{"formula": "Ba₂CaSbTe₂Au₃", "sg": "F4̄3m", "xc": "ML-r²SCAN and r²SCAN+rVV10", "ε_inf": 13.1}
{"formula": "Ag₂Cs₃I₇", "sg": "I4/mmm", "xc": "ML-hybrid DFT (HSE06)", "estimated band-gap energy [eV]": 0.00}
{"formula": "U₄Lu₃Y₃O₂₀", "sg": "P1", "case": "for T = 300 K", "xc": "ML-r²SCAN+U", "isotopically pure lattice thermal conductivity [W m⁻¹ K⁻¹]": 4.1}
{"formula": "Hf₀.₄₆Al₀.₄₆Ta₀.₀₈O₁.₈₁ glass", "xc": "ML-r²SCAN with HSE06's shift", "remark": "a learned potential made the glass; this method failed a lab check", "estimated Tauc gap [eV]": 5.27}
{"formula": "anti-Ruddlesden-Popper Na₄OI₂", "case": "for T = 300 K", "xc": "ML-DFT (r2SCAN)", "isotopically pure lattice thermal conductivity [W m⁻¹ K⁻¹]": 1.36}
{"formula": "Mn₅HoK₆O₁₄", "sg": "C2/c", "xc": "ML-r²SCAN+U", "remark": "4f levels left out", "estimated band-gap energy [eV]": 1.43}
{"formula": "C₁₀H₁₄Cu₂I₂N₄Se₂", "sg": "P2₁/c", "case": "Vac_H", "xc": "ML-DD-RSH-CAM", "remark": "further charges may be stable", "trap level Et − Ev (0/-) [eV]": 3.00}
{"formula": "CaSb2F12", "sg": "P-1", "case": "Ca on F's site", "xc": "ML-hybrid DFT (HSE06)", "remark": "further charges may be stable", "trap level Et − Ev (0/-) [eV]": 6.15}
{"formula": "hafnium lutetium oxynitride glass (Hf₀.₅₉Lu₀.₄₁O₀.₇₁₈N₀.₇₁₈)", "xc": "ML-r²SCAN with HSE06's shift", "remark": "a learned potential made the glass; this method failed a lab check", "estimated Tauc gap [eV]": 3.24}
{"formula": "FeTlF₃", "sg": "Cmmm", "case": "(Fe_Tl + Tl_Fe) defect complex, charge: 0", "xc": "ML-r²SCAN+U", "formation energy of a pair of neighbouring anti-site defects [eV]": 1.67}
{"formula": "MgCa₇Ge₁₆O₄₀", "sg": "Cm", "xc": "ML-DFT (r2SCAN)", "elastic shear modulus [GPa]": 73}
{"formula": "FeMgHf₁₆C₈N₁₀", "sg": "Pmmm", "xc": "ML-DFT (r2SCAN)", "incompressibility [GPa]": 256}
{"formula": "Se₀.₅₈Ge₀.₂₁As₀.₂₁ glass", "xc": "ML-DFT (r2SCAN)", "remark": "a learned potential made the glass", "static relative permittivity εr": 9.7}
{"formula": "Ti₀.₅₅Zr₀.₂₈Si₀.₁₇Ox glass", "xc": "ML-r²SCAN with HSE06's shift", "remark": "a learned potential made the glass; this method failed a lab check", "estimated Tauc gap [eV]": 4.24}
{"formula": "Zn₅Se₃S₂F₃₀", "sg": "P4₃32", "xc": "ML-r²SCAN and r²SCAN+rVV10", "ε_inf": 2.31}
{"formula": "PbSnO3/CaZrO3 on PbSnO3(001)", "xc": "an ML model of a dielectric-dependent hybrid with spin–orbit coupling", "remark": "this method failed a lab check", "band offset VBM(first layer) − VBM(second layer) [eV]": 0.98}
{"formula": "Ge₀.₄Y₀.₃₉La₀.₂₁O₁.₇ glass", "xc": "an ML model of a learned potential", "mass per unit volume [g/cm^3]": 4.92}
{"formula": "Cd7InP16", "sg": "P1", "case": "In migration by the vacancy mechanism, charge: 2, path: the easiest", "xc": "ML-r²SCAN on a learned potential's paths", "migration barrier [eV]": 1.61}
{"formula": "amorphous B50Si28Sb22 oxide", "xc": "ML-r²SCAN with HSE06's shift", "remark": "a learned potential made the glass; this method failed a lab check", "estimated Tauc gap [eV]": 4.95}
{"formula": "Ti₂Re₁₂Si₃₀Ni", "sg": "I4/mmm", "xc": "ML-DFT (r2SCAN)", "elastic shear modulus [GPa]": 167}
{"formula": "Co₃Tb₂Ge₅", "sg": "Ibam", "xc": "ML-DFT (r2SCAN)", "bulk resistivity at room temperature [uOhm cm]": 59}
{"formula": "SnIn₃", "sg": "Cmcm", "case": "interstitial In (Inᵢ) diffusion, path: the easiest", "xc": "ML-r²SCAN on a learned potential's paths", "migration barrier [eV]": 0.07}
{"formula": "bismuth", "sg": "R3̄m", "case": "isolated W solute atom", "xc": "ML-r²SCAN+rVV10", "ΔH_sol (elemental solute reference) [eV]": 3.96}
{"formula": "magnesium orthotitanate", "sg": "Fd3̄m", "case": "for T = 300 K", "xc": "ML-DFT (r2SCAN)", "isotopically pure lattice thermal conductivity [W m⁻¹ K⁻¹]": 29.1}